# Predictions of a model fitted to DFT for real and hypothetical materials (not calculations)

the a-ZrO2/TiAg interface was studied in ML-r²SCAN (remark: a learned potential made the glass; this method failed a lab check), where its Φm,eff equals 3.77 eV.
crystalline HfTaC2 on amorphous HfO2 with 4.5 O/nm² between them was studied in ML-r²SCAN (remark: a learned potential made the glass; this method failed a lab check), where its Φm,eff equals 3.61 eV.
Within ML-r²SCAN, crystalline Ta3NbC4 on amorphous Al2O3 (remark: a learned potential made the glass; this method failed a lab check) is found to have a Φm,eff of 3.88 eV.
Within ML-r²SCAN, crystalline Ta3AlC4 on amorphous SiO2 (remark: a learned potential made the glass; this method failed a lab check) is found to have a Φm,eff of 3.94 eV.
Within ML-r²SCAN, the a-Al2O3/crystalline Pd3Hf interface, with 2 O/nm² at the interface (remark: a learned potential made the glass; this method failed a lab check) is found to have a Φm,eff of 4.51 eV.
the a-HfO2/crystalline TiZr interface, with 7 O/nm² at the interface was studied in ML-r²SCAN (remark: a learned potential made the glass; this method failed a lab check), where its Φm,eff equals 3.56 eV.
the a-ZrO2/Ta3Au interface was studied in ML-r²SCAN (remark: a learned potential made the glass; this method failed a lab check), where its Φm,eff equals 3.99 eV.
Within ML-r²SCAN, the a-Al2O3/ZnSi interface (remark: a learned potential made the glass; this method failed a lab check) is found to have a Φm,eff of 4.00 eV.
Within ML-r²SCAN, crystalline Ti3Ba on amorphous HfO2 with 2 O/nm² between them (remark: a learned potential made the glass; this method failed a lab check) is found to have a Φm,eff of 3.33 eV.
crystalline Ti3Mo on amorphous HfO2 was studied in ML-r²SCAN (remark: a learned potential made the glass; this method failed a lab check), where its Φm,eff equals 3.64 eV.
Within ML-r²SCAN, the a-Al2O3/Mg interface, with 2 O/nm² at the interface (remark: a learned potential made the glass; this method failed a lab check) is found to have a Φm,eff of 3.27 eV.
Within ML-r²SCAN, the a-ZrO2/Y3Gd interface (remark: a learned potential made the glass; this method failed a lab check) is found to have a Φm,eff of 3.60 eV.
the a-HfO2/crystalline Ti3MoN4 interface was studied in ML-r²SCAN (remark: a learned potential made the glass; this method failed a lab check), where its Φm,eff equals 3.76 eV.
Within ML-r²SCAN, the a-ZrO2/Ta3Ti interface, with 4.5 O/nm² at the interface (remark: a learned potential made the glass; this method failed a lab check) is found to have a Φm,eff of 3.82 eV.
the a-Al2O3/Si3Mo interface was studied in ML-r²SCAN (remark: a learned potential made the glass; this method failed a lab check), where its Φm,eff equals 4.13 eV.
Within ML-r²SCAN, Ag3Zr on amorphous HfO2 with 7 O/nm² between them (remark: a learned potential made the glass; this method failed a lab check) is found to have a Φm,eff of 4.41 eV.
Within ML-r²SCAN, the a-HfO2/Sc3Ti interface (remark: a learned potential made the glass; this method failed a lab check) is found to have a Φm,eff of 3.37 eV.
Within ML-r²SCAN, the a-Al2O3/largely disordered LaRe interface (remark: a learned potential made the glass; this method failed a lab check) is found to have a Φm,eff of 3.17 eV.
Within ML-r²SCAN, the a-HfO2/Bi3Ta interface (remark: a learned potential made the glass; this method failed a lab check) is found to have a Φm,eff of 4.35 eV.
Within ML-r²SCAN, the a-HfO2/Mn interface (remark: a learned potential made the glass; this method failed a lab check) is found to have a Φm,eff of 4.05 eV.
Within ML-r²SCAN, the a-Al2O3/crystalline Ru3Al interface (remark: a learned potential made the glass; this method failed a lab check) is found to have a Φm,eff of 4.68 eV.
Within ML-r²SCAN, the a-HfO2/Ti3Cu interface (remark: a learned potential made the glass; this method failed a lab check) is found to have a Φm,eff of 3.59 eV.
Within ML-r²SCAN, the a-ZrO2/TaLu interface (remark: a learned potential made the glass; this method failed a lab check) is found to have a Φm,eff of 3.59 eV.
Within ML-r²SCAN, the a-HfO2/crystalline Nb3ZrN4 interface, with 7 O/nm² at the interface (remark: a learned potential made the glass; this method failed a lab check) is found to have a Φm,eff of 4.84 eV.